Surrogate-model predictions for materials that may not exist

Calculations on Y2GaO5 (Pnma) with ML-r2SCAN+U yield a Poisson's ratio σ of 0.311.

Calculations on K2MnMo2O7 (P-421m) with ML-r2SCAN+U yield a Poisson's ratio σ of 0.314.

Calculations on rhombohedral CuPd₅Se₈ (R32) with ML-r2SCAN+rVV10 yield a Poisson's ratio σ of 0.373.

With ML-r²SCAN, we obtain for monoclinic Sc₂ZnCuSi₂ (C2/c) a Poisson's ratio σ of 0.231.

With ML-r²SCAN, we obtain for orthorhombic Ti₃Ru₂Ir (Cmmm) a Poisson's ratio σ of 0.307.

Calculations on orthorhombic ordered MnTe₀.₇₅Se₀.₂₅ (Cmmm) with ML-r2SCAN+rVV10 yield a Poisson's ratio σ of 0.278.

Calculations on Ca2Zn3Ga (Cm) with ML-r²SCAN yield a Poisson's ratio σ of 0.228.

Calculations on tetragonal TiNbGe₄ (I4/mcm) with ML-r²SCAN yield a Poisson's ratio σ of 0.226.